Approximate values from a learned model for real and hypothetical materials (not calculations)

GeSeTe (Immm) by ML-r2SCAN+rVV10 (remark: without LO-TO splitting) -> highest phonon wavenumber at q = 0 (without LO–TO splitting) 284 cm⁻¹
Ga2Nb3Si3Th2 (Fmmm) by ML-DFT (PBEsol) -> enthalpy of formation -0.7 eV atom⁻¹
SSr (Fm-3m), point defect K_Sr by ML-r2SCAN+rVV10 with HSE06 band edges (remark: further charges may be stable) -> (0/1-) acceptor level above the valence band 0.5 eV
AgRbSe (P63/mmc) by ML-HSE06+D3 -> static εr 10
CaMg2/AlN(0001) stack by ML-DFT (r2SCAN) -> interfacial energy γ 1.4 J m-2
W(110) contact to 1L-GaSe by ML-r2SCAN+rVV10 -> work of separation without relaxation 1.8 J m-2
amorphous Ge0.19Sb0.07S0.74 by an ML model of a learned potential -> density 2.6 g/cm^3
BSn2 (001) surface (I41/amd) by ML-DFT (r2SCAN) -> γ_surf 0.5 J m-2
Ni4Ag3Cd (P4/mmm), (001) surface by ML-DFT (r2SCAN) -> electron work function 4.2 eV
monolayer Bi2Te3 on Cr(110) by ML-r2SCAN+rVV10 -> work of separation without relaxation 3.4 J m-2
Ag(110) on BaO2(001) by ML-r2SCAN+rVV10 (remark: this method failed a lab check) -> work of separation per unit area 0.8 J m-2
Cu2Pd5Sc (P-1) by ML-r2SCAN, from the Fermi surface -> ⟨ħω_p⟩ 3.9 eV
amorphous Ge40S44Te16 by ML-r2SCAN+rVV10 (remark: a learned potential made the glass) -> Young's modulus of elasticity 24 GPa
Pb(001) on N-ended TaN(10−12) (tungsten carbide structure) by ML-r2SCAN+rVV10 (remark: this method failed a lab check) -> interface separation energy 0.9 J m-2
CdNa2O2 (I4/mmm), 300 K by ML-DFT (r2SCAN) -> isotopically pure κph 6 W m-1 K-1
MnS8Zr4 (F-43m) by ML-DFT (r2SCAN) -> enthalpy of formation -1.7 eV atom⁻¹